According to ML-r2SCAN+rVV10 with HSE06 band edges, a cubic CdSe(110)/cubic RbCaF3(110) heterostructure has a valence band offset Ev(CdSe) − Ev(RbCaF3) of 4.12 eV. At the ML-r2SCAN with HSE06 band edges level, Ge_P in PdP2 (space group C2/c) (remark: further charges may be stable) shows a (0/−) charge transition level above the VBM of 0.02 eV. At the ML-r2SCAN+rVV10 level, a TaN(11-20) [P-6m2]/cubic TaN(100) junction (remark: this method failed a lab check) shows an interfacial work of separation of 3.99 J/m^2. At the ML-r2SCAN+rVV10 level, monolayer phosphorene on MoSi2(110) shows a rigid work of separation of 1.70 J/m^2. According to ML-r2SCAN+rVV10, a tetragonal TaTe4(100)/tetragonal HfO2(101) junction (remark: this method failed a lab check) has an interfacial work of separation of 0.35 J/m^2. According to ML-DFT-r2SCAN, the (211) KLi2AsS4 surface (space group I-42m) has a surface formation energy of 0.33 J/m^2. At the ML-DFT-r2SCAN level, the (001) SrPd9Pt3 surface (space group C2/m) shows a surface formation energy of 1.48 J/m^2. According to ML-DFT-r2SCAN, the Si–Ge exchange defect in Zr16GeSi7 (space group I422) (charge: 0) has a site-exchange energy for two neighboring atoms of 0.33 eV. At the ML-r2SCAN+rVV10 with HSE06 band edges level, NiSi2(110)/single-layer GaSe (remark: this method failed a lab check) shows a Schottky barrier Φn of 1.31 eV. According to ML-DFT-r2SCAN, K2GeSeS (space group P-1) has a hole effective mass of 2.91 m0. According to ML-r2SCAN with HSE06 band edges, Mn_Hf in Na2HfSi2O7 (space group P-1) (in the growth that favours it most) (remark: further charges may be stable) has a midgap formation energy of 0.66 eV. At the ML-r2SCAN with HSE06 band edges level, the PdGe/AlGaN2(0001) contact (remark: this method failed a lab check) shows a Schottky barrier Φn of 1.96 eV. At the ML-r2SCAN, quasi-harmonic to first order level, MgPt3Hg2 (space group I41/amd) shows a mean linear thermal expansion coefficient at room temperature from r2SCAN of 14.3 ppm/K. According to ML-r2SCAN+rVV10, Cs3Sn2Br3F4 (space group Imm2) has a conduction-band effective mass of 0.52 m0. At the ML-r2SCAN+rVV10 level, a tetragonal TiSb2(112)/hexagonal MoC(10-10) junction (remark: this method failed a lab check) shows an interfacial work of separation of 2.60 J/m^2. According to ML-DFT-r2SCAN, Ca2PdSi3 (space group P6/mmm) has an elastic shear modulus of 50 GPa. According to ML-DFT-r2SCAN, Ti4Ir2N (space group Fd-3m) has a K0 of 228 GPa. According to ML-r2SCAN+rVV10 with HSE06 band edges, F_S in Ba3Sb2S7 (space group C2/c) (in the growth that favours it most) (remark: further charges may be stable) has a midgap formation energy of 1.06 eV. According to ML-r2SCAN+U, BaSr4ZnCo2O10 (space group R-3c) has an elastic shear modulus of 60 GPa. At the ML-r2SCAN+U level, Mn2CrSn2WO12 (space group R-3) shows an elastic shear modulus of 89 GPa. At the ML-r2SCAN+U level, YNiO2 (space group C2/m) shows a predicted band gap of 2.01 eV. According to ML-r2SCAN+rVV10, without spin-orbit coupling, averaged at 300 K, over all directions, KCdScBr6 (space group P-31c) has an average hole effective mass of 5.8 m0. At the ML-DFT-r2SCAN level, amorphous As65Ta35 oxide (remark: a learned potential made the glass) shows a formation energy per atom of -2.25 eV atom⁻¹. According to an ML model of the study of a defect (r2SCAN, against HSE06's band edges), In_Be in BeS (space group F-43m) (remark: further charges may be stable) has an E_f(defect) at EF = (EV + EC)/2 for the most favorable chemical potentials of 1.28 eV.